Estimated by a model fitted to DFT

Compound	Symmetry	Case	Functional	Remark	Result
4H-SiC	-	Ti at a site normally held by Si in the first coordination shell of the Se-on-C substitution	ML-predicted HSE06	-	complex binding energy, Se_C(0) + Ti_Si(0) → Se_C–Ti_Si(0) 1.33 eV
rutile SnO2	-	Ba on Sn's site next to Sr on Sn's site	ML-HSE06	shallow levels aren't counted	0/-1 ionization level above the VBM 1.49 eV
hafnon (HfSiO4)	-	complex of a fluorine atom occupying an oxygen site and magnesium replacing a silicon atom	ML-estimated HSE06	shallow levels aren't counted	E(+1/0) − E_VBM 1.16 eV
c-BN	-	Mo on B's site next to interstitial H	estimated HSE06	shallow levels aren't counted	+1/0 transition level relative to the CBM (downward) 2.5 eV
wurtzite AlN	P63mc	O_N-Ta_Al pair	estimated HSE06	shallow levels aren't counted	ε(+1/0) − E_V 4.38 eV
zinc-blende SiGe	F-43m	nearest-neighbor pair of Sb in place of one Ge atom and Li substituting for Si, an ordered alloy	estimated HSE06	-	fixed-charge binding energy (q = 0) 0.95 eV
β-Ga2O3	C2/m	In substituting for Ga directly beside Cu occupying one Ga site	ML-HSE06	shallow levels aren't counted	E(+1/0) − E_VBM 0.57 eV
zinc-blende GaAs	F-43m	Na_Ga-Se_As pair	ML-predicted HSE06	shallow levels aren't counted	E(0/-1) − E_VBM 0.07 eV
monoclinic ZrO2	P21/c	interstitial Cr next to interstitial K	ML-estimated HSE06	shallow levels aren't counted	(0/-1) level measured from the valence band maximum 4.97 eV
cuprite Cu2O	-	Be_Cu-Ni_i complex	surrogate HSE06	-	pair binding energy at total charge -1 0.48 eV
polar orthorhombic HfO2	-	first-neighbour pair formed by one N atom in place of a host O atom and N occupying one O site	ML-estimated HSE06	-	binding energy with pair and constituents neutral 1.35 eV
α-quartz SiO2	P3221	Se replacing an O atom beside Sb replacing a Si atom	ML-predicted HSE06	-	binding energy associated with Sb_Si(+1) + Se_O(0) → Sb_Si–Se_O(+1) 0.84 eV